Every entry in this file is a machine-learned estimate of what the listed functional would return, not a calculated or measured result. Some random noise has been added.

Surrogate HSE pairing energy (positive means attraction) for neutral pair from neutral constituents for the Pd-Ru pair (Pd$_\text{Zn}$–Ru$_\text{i}$) in ZnO: about 2.8 eV.
Result for an overlayer of Co(0001) on ThO2(111) (fluorite type) with a sheet density of 6.3e14 B atoms per cm² at the buried interface (remark: this method failed a lab check: a work of adhesion's change between two substrates), surrogate r2SCAN+rVV10 level, work of separation (relaxed separated slabs minus the joined interface, per unit area, with the impurity on its preferred side): 1.7 J/m2.
Checked the surrogate r²SCAN segregation energy for N on the Ge sublattice located at the Ge(100)/Ni3Si boundary (remark: an idealized interface) and got -1.9 eV.
Estimated attachment energy (one extra neutral interstitial joining a neutral cluster, positive if bound) for the defect in diamond cubic silicon (Fd-3m) made by adding the Mo interstitial to a dopant-vacancy complex of composition BiV (surrogate HSE): 2.4 eV.
Method: surrogate r²SCAN; property: interface segregation energy; structure: an interstitial Fe atom where RuB2 meets Ge(100) (remark: an idealized interface); value: -1.8 eV.
Surrogate r²SCAN interfacial segregation energy (energy at the preferred interface site, taking the semiconductor interior as zero) for an interface between a-Mg0.8Al0.2O1.1 and Si(100) containing a single B interstitial (remark: an idealized interface; a learned potential made the glass): -1.32 eV.
In the case of a complex of an aluminum monovacancy and hafnium on the aluminum site in rhombohedral lanthanum aluminate (R-3c), the binding energy (positive if they attract) (between neutral defects) from surrogate HSE is 3.9 eV.
If you need the complex binding energy for neutral defects (positive if bound) for a substitutional Sn atom next to the vanadium interstitial in silicon-I, surrogate HSE gives about 0.4 eV.
